Estimates from a network trained on simulations for materials that may not exist

Sr6LiMg10BiTe15 [R-3m], interstitial Mg by ML-r2SCAN+rVV10 with HSE06 band edges (remark: further charges may be stable) -> trap level E_t − E_v (0/+) 1.81 eV